These calculated values have been blurred a little, so none is exact

monoclinic HfO2 in P21/c, Cu interstitial beside C on the O site by approximate HSE06 (remark: a level of C_O–Cu_i may be missing) → binding energy associated with C_O(-2) + Cu_i(+1) → C_O–Cu_i(-1) 1.69 eV
wurtzite AlN, N_i interstitial beside an extra, interstitial N atom by approximate HSE06 → energy lowering upon pairing, N_i(+1) + N_i(+1) → N_i–N_i(+2) 2.29 eV
diamond cubic Si, Mn at an interstitial site immediately neighbouring substitutional Au on the Si site by approximate HSE06 → binding energy (positive if they attract) (Fermi level at the conduction band's bottom) 1.99 eV